ML-r²SCAN+rVV10 predicts that In(101) on V2O5(001) (shcherbinaite structure) (remark: this method failed a lab check) has an interfacial work of separation of 0.87 J/m2.
ML-r2SCAN meta-GGA predicts that LaIr5 on Si(110) has a γ_int of -1.81 J/m2.
ML-r2SCAN meta-GGA gives an amorphous SiO2/HfO2 gate stack with 75% Eu–25% Ba oxide dipole layer (remark: a learned potential made the glass; this method failed a lab check; the HfO2 is largely crystalline) a gate threshold voltage shift of -0.707 V.
ML-r2SCAN meta-GGA predicts that Ag2CdGeSe4 in Pmn21 has a clamped-ion permittivity ε∞ computed with the r2SCAN functional of 8.2.
ML-HSE06+SOC predicts that the interface of InxAl1−xSb (x = 0.1875) with Al0.75Ga0.25P0.3125Sb0.6875, coherently strained to (001)-oriented In0.5625Al0.4375As0.3125P0.6875 (remark: this method failed a lab check) has a conduction band lineup (Al0.75Ga0.25P0.3125Sb0.6875 measured from In0.1875Al0.8125Sb) of 0.11 eV.
ML-r2SCAN meta-GGA gives Na4CrO5 in Cmcm, #63 a static k value of 6.6.
ML-r²SCAN+rVV10 with HSE06 band edges gives a film of pyrite CuS2 (100) on orthorhombic Si2N2O (010) (remark: this method failed a lab check) an n-type SBH of 4.90 eV.
ML-r2SCAN meta-GGA gives the (130) surface of CuPtAsS2 in Cmc21 a surface formation energy of 0.75 J/m2.
ML-r²SCAN+rVV10 with HSE06 band edges predicts that a film of monoclinic MoTe2 (001) on triclinic HfZrO4 (001) [baddeleyite (001)], lattice match 2 (remark: this method failed a lab check) has an n-type SBH of 2.25 eV.
ML-r2SCAN meta-GGA predicts that amorphous Si93Sc7 oxynitride with 9% N (remark: a learned potential made the glass) has a form. energy of -2.75 eV atom⁻¹.
ML-r²SCAN+rVV10 gives bilayer YS3 (remark: this method failed a lab check) a work of adhesion of 0.328 J/m2.
ML-r²SCAN+rVV10 predicts that the (011) Cd3In2Ge5Sb8 surface in P2_1/c, #14 has an electron work function of 4.59 eV.
ML-r²SCAN+rVV10 gives C6H12PdN2O8 in Fdd2, #43 a B0 of 21.8 GPa.
ML-r²SCAN+rVV10 predicts that the (100) Ta2Si2PdCO9 surface in P-1, #2 has an ionization potential of 6.79 eV.
ML-r²SCAN+rVV10 with HSE06 band edges gives Mo (110) in contact with baddeleyite-type ZrO2 (001) an n-type SBH of 1.17 eV.
ML-r²SCAN+rVV10 with HSE06 band edges gives a cubic Ca3BiN (100)/hexagonal MoTe2 (0001) stack a valence band lineup (Ca3BiN measured from MoTe2) of 1.31 eV.
ML-r²SCAN+rVV10 predicts that Y2Te2S in Pbcn has an effective mass of holes of 0.48 m0.
ML-r²SCAN+U predicts that the interchange of one O atom and one V atom in Gd2V2O7 in R3, #146 (charge: 0) has a defect formation energy E_form of a closely spaced antisite pair of 6.02 eV.
ML-r2SCAN meta-GGA gives the (010) CaAg2(CO3)2 surface in P-1, #2 (from the bulk band edges) an ionization potential of 5.99 eV.
ML-HSE06+SOC predicts that the interface of AlxGa1−xAs (x = 0.9375) with AlP, coherently strained to (001)-oriented GaAs0.8125Sb0.1875 (remark: this method failed a lab check) has a conduction band lineup (AlP measured from Al0.9375Ga0.0625As) of -0.46 eV.
ML-r²SCAN+rVV10 predicts that rhombohedral KPrTe2 (10-14) covered by hexagonal Mg (10-11) (remark: this method failed a lab check) has an interfacial work of separation of 0.55 J/m2.
ML-r2SCAN meta-GGA gives the neutral In vacancy in In5Sn24Sb5 in F-43m, #216 (at the In-rich extreme) an E_f of 1.25 eV.
an ML model of a learned potential gives amorphous Si0.63La0.28Sc0.09O1.32N0.33 a ρ of 3.89 g/cm3.
ML-r²SCAN+U predicts that the (110) MnSi2O6 surface in C2/c, #15 has an ionization potential of 7.58 eV.
ML-r2SCAN meta-GGA gives Ge8NiCu3 in P4/mmm, #123 a B0 of 96 GPa.
ML-r²SCAN+rVV10 gives amorphous Al2O3-SiO2-HfO2-Ta2O5 (molar ratio 62.5:16.7:16.7:4.2) (remark: a learned potential made the glass) a modulus of elasticity in tension of 146 GPa.
ML-r2SCAN meta-GGA predicts that the YAl–ZrO2 interface, with 7 O/nm² at the interface (remark: a learned potential made the glass) has a work of separation with slabs frozen at the interface geometry of 3.59 J/m2.
ML-r2SCAN meta-GGA predicts that Th3Mg2Ge7 in Cmmm, #65 has a predicted band gap of 0.00 eV.
ML-HSE06 on a learned potential's paths predicts that Li migration by the vacancy mechanism in LiLuNiF6 in P321 (charge: 1, path: the easiest) has a migration energy ΔEm of 0.80 eV.
ML-r²SCAN+rVV10 gives monolayer MoS2 on Ni(100) an unrelaxed interfacial cleavage energy of 1.78 J/m2.
ML-r2SCAN meta-GGA predicts that amorphous Co37S32B20Mo11 (remark: a learned potential made the glass) has an energy of formation from the elements of -0.18 eV atom⁻¹.
ML-r2SCAN meta-GGA predicts that the interchange of one K atom and one Ac atom in K2Ac2Hf3O10 in I4/mmm, #139 (charge: 0) has a defect formation energy E_form of a closely spaced antisite pair of 1.02 eV.